Estimates from a network trained on simulations for real and hypothetical materials (not calculations)

At the ML-r2SCAN+rVV10 level, a film of Pca2<sub>1</sub> HfO<sub>2</sub>(110) on F-43m BeS(110) (remark: this method failed a lab check) shows a work of separation of 1.71 J/m².